Neural-network predictions for real and hypothetical materials (not calculations)

ML-DFT-r2SCAN run on tetragonal Sr3Rh4Te (P4/mmm) finished: interband contribution to ε_2 at 0.5 eV = 49
ML-DFT-r2SCAN run on tetragonal ZrTi2SnC (P4/mmm) finished: interband contribution to ε_2 at 0.5 eV = 59
ML-DFT-r2SCAN run on orthorhombic SrMgPt (Pnma) finished: interband contribution to ε_2 at 0.5 eV = 42.7
ML-DFT-r2SCAN run on cubic ZrNbZn4 (F-43m) finished: interband contribution to ε_2 at 0.5 eV = 65
ML-DFT-r2SCAN run on tetragonal Cu9Ag2Ga (P4/mmm) finished: interband contribution to ε_2 at 0.5 eV = 76
ML-DFT-r2SCAN run on Y2Pt2AuSc (Ibam) finished: interband contribution to ε_2 at 0.5 eV = 63
ML-DFT-r2SCAN run on orthorhombic Ba5Si6 (Cmmm) finished: interband contribution to ε_2 at 0.5 eV = 22.8
ML-DFT-r2SCAN run on FeRu2Ni (R-3m) finished: interband contribution to ε_2 at 0.5 eV = 157
ML-DFT-r2SCAN run on tetragonal Ti2Ta2Pt (I4/mmm) finished: interband contribution to ε_2 at 0.5 eV = 81
ML-DFT-r2SCAN run on rhombohedral CaSc3Al14Ni (R3) finished: interband contribution to ε_2 at 0.5 eV = 81
ML-DFT-r2SCAN run on tetragonal Y2CuSi2 (P4/mbm) finished: interband contribution to ε_2 at 0.5 eV = 29.1
ML-DFT-r2SCAN run on orthorhombic Ba3La5 (Cmmm) finished: interband contribution to ε_2 at 0.5 eV = 78
ML-DFT-r2SCAN run on cubic RhCuAgZn (F-43m) finished: interband contribution to ε_2 at 0.5 eV = 21.8
ML-DFT-r2SCAN run on cubic Ca6Cu5 (F-43m) finished: interband contribution to ε_2 at 0.5 eV = 88
ML-DFT-r2SCAN run on BaPdPtGa3 (Cmcm) finished: interband contribution to ε_2 at 0.5 eV = 54
ML-DFT-r2SCAN run on tetragonal SmHf2Rh3 (P4/mmm) finished: interband contribution to ε_2 at 0.5 eV = 66
ML-DFT-r2SCAN run on Ca6Hf2Al5AgRh3 (Cmmm) finished: interband contribution to ε_2 at 0.5 eV = 63
ML-DFT-r2SCAN run on tetragonal Ni4ZnAl2Ge (I4/mmm) finished: interband contribution to ε_2 at 0.5 eV = 20.7
ML-DFT-r2SCAN run on monoclinic La3CoC4 (C2/m) finished: interband contribution to ε_2 at 0.5 eV = 43.8
ML-DFT-r2SCAN run on triclinic Cu30AgRh5Au4 (P-1) finished: interband contribution to ε_2 at 0.5 eV = 94
ML-DFT-r2SCAN run on monoclinic La2Ga4Fe3Mo (P2/m) finished: interband contribution to ε_2 at 0.5 eV = 65
ML-DFT-r2SCAN run on Y6Lu2Cu3Ru13 (R3m) finished: interband contribution to ε_2 at 0.5 eV = 94
ML-DFT-r2SCAN run on cubic Ge32NSe31 (Pm-3m) finished: interband contribution to ε_2 at 0.5 eV = 15.5
ML-DFT-r2SCAN run on La6AuAl2 (P-62m) finished: interband contribution to ε_2 at 0.5 eV = 88
ML-DFT-r2SCAN run on Sc3Ba2Au (P4/mmm) finished: interband contribution to ε_2 at 0.5 eV = 48
ML-DFT-r2SCAN run on La6CoFeSn2 (I4/mmm) finished: interband contribution to ε_2 at 0.5 eV = 36.6
ML-DFT-r2SCAN run on rhombohedral Ta2Pd6Ga (R-3m) finished: interband contribution to ε_2 at 0.5 eV = 48
ML-DFT-r2SCAN run on hexagonal Rh3Ag4Si2 (P-62m) finished: interband contribution to ε_2 at 0.5 eV = 61
ML-DFT-r2SCAN run on hexagonal SrPd6Sn4 (P-6m2) finished: interband contribution to ε_2 at 0.5 eV = 86
ML-DFT-r2SCAN run on monoclinic Ho5Zn2In5 (C2/m) finished: interband contribution to ε_2 at 0.5 eV = 55
ML-DFT-r2SCAN run on tetragonal LaSrAgGe2 (P4/nmm) finished: interband contribution to ε_2 at 0.5 eV = 23.7
ML-DFT-r2SCAN run on orthorhombic Ca3CuP4 (Immm) finished: interband contribution to ε_2 at 0.5 eV = 4.7